formula  functional  remark  work of separation W_sep [J/m2]
bilayer NbFeTe4  ML-r²SCAN+rVV10  this method failed a lab check  0.365
2L-CrPS4  ML-r²SCAN+rVV10  this method failed a lab check  0.254
2L-Ta2CuF12  ML-r²SCAN+rVV10  this method failed a lab check  0.287
2L-SiSb2Te4  ML-r²SCAN+rVV10  this method failed a lab check  0.329
bilayer Cr3Si4  ML-r²SCAN+rVV10  this method failed a lab check  0.416
2L-MgSb2S4  ML-r²SCAN+rVV10  this method failed a lab check  0.307
2L-NbITe4  ML-r²SCAN+rVV10  this method failed a lab check  0.292
2L-ThLaS6  ML-r²SCAN+rVV10  this method failed a lab check  0.319
2L-SrBr2(H2O)2  ML-r²SCAN+rVV10  this method failed a lab check  0.472
2L-HgBi2S4  ML-r²SCAN+rVV10  this method failed a lab check  0.501
2L-MgBi2Te4  ML-r²SCAN+rVV10  this method failed a lab check  0.290
2L-TiGeTe  ML-r²SCAN+rVV10  this method failed a lab check  0.462